Estimated by a model fitted to DFT

According to ML-r2SCAN+rVV10, the hexagonal NbSi₂(101̄0)/cubic CoSi₂(110) interface has an interface separation energy of 3.27 J/m².
According to ML-r2SCAN+rVV10, the rhombohedral As(0001)/cubic NbIr₃(110) interface has an interface separation energy of 2.87 J/m².
At the ML-r2SCAN+rVV10 level, the orthorhombic PtGe₂(101)/cubic LiGa(110) interface shows an interface separation energy of 1.79 J/m².
At the ML-r2SCAN+rVV10 level, the cubic Cu(111)/tetragonal Zr₂Ni(110) interface shows an interface separation energy of 3.46 J/m².